| compound | symmetry | system | theory | remark | result |
|---|---|---|---|---|---|
| ZrCo2Ru3 | P4/mmm | - | ML-DFT (r2SCAN) | - | plasma energy ħω_p 4.43 eV |
| Ga₀.₆Zr₀.₄O₁.₄₆N₀.₁₆ on a 4H-SiC substrate | - | - | ML-r2SCAN with hybrid band edges | a learned potential made the glass; this method failed a lab check | conduction-edge offset (Ga₀.₆Zr₀.₄O₁.₄₆N₀.₁₆ relative to 4H-SiC) -0.05 eV |
| 2L-CrTiS₃ | - | - | ML-r2SCAN+rVV10 | this method failed a lab check | work of adhesion (Wad) 0.356 J/m2 |
| tetragonal CuHg₂GaS₄ | No. 82 | F_S | ML-hybrid DFT (HSE06) | further charges may be stable | (0/+1) level relative to the valence band maximum 0.96 eV |
| rhombohedral TaAsTe | No. 166 | - | ML-r2SCAN+rVV10 | - | ΔEf -0.41 eV per atom |
| BaMg₂P₂(101̄1) (P3̄m1)/magnesium oxide (100) (Fm3̄m) interface, coincidence cell 2 | - | - | ML-r2SCAN+rVV10 | this method failed a lab check | ideal work of separation (W_sep) 0.56 J/m2 |
| orthorhombic HfTa₃Ir₂ | No. 42 | - | ML-r2SCAN, quasi-harmonic to first order | - | mean linear thermal expansion coefficient at 300 K from r2SCAN 6.4 ppm/°C |
| C dissolved in Mo at 900 K | - | - | ML-DFT (r2SCAN) | - | ΔG_seg at grain boundaries -2.19 eV |